Machine-learning estimates, not calculations

[ML-HSE] zinc-blende GaAs, Ca–vacancy complex (Ca_{Ga}–V_{As}): E_b for Ca_{Ga}′ + V_{As}′ ⇌ (Ca_{Ga}-V_{As})′′ (positive if bound) = 0.61 eV
[estimated HSE] α-quartz SiO2 [P3_221], Sb–F complex (Sb_{Si}–F_{i}): E_b for Fermi energy at mid-gap (positive if bound) = 2.09 eV